A fitted model's guesses for known or invented materials (not simulated directly).

an ML model of a learned potential predicts that amorphous Se19S81 has a mass per unit volume of 2.40 g cm⁻³.
an ML model of a learned potential gives amorphous Sb38Ga12S36Te14 a mass per unit volume of 4.85 g cm⁻³.
an ML model of a learned potential predicts that amorphous 50.4Sc2O3–45SiO2–4.7La2O3 (mol%) has a mass per unit volume of 3.64 g cm⁻³.
an ML model of a learned potential predicts that amorphous As51Ge19S19Te11 has a mass per unit volume of 4.35 g cm⁻³.